Machine-learning estimates, not calculations

compound; symmetry; system; method; binding energy of the complex for Be_{Mo}^0 + Sc_{Mo}^-1 + h⁺ → (Be_{Mo}-Sc_{Mo})^0 (> 0 is attractive) [eV]
2H-MoS2; P63/mmc; Be on Mo's site next to Sc on Mo's site; ML-predicted hybrid DFT (HSE06); 0.95